# Estimates from a network trained on simulations for real and hypothetical materials (not simulated directly)

6H-SiC (000-1) covered by Tl / ML-DFT-r2SCAN / areal energy density of the interface 2.24 J m-2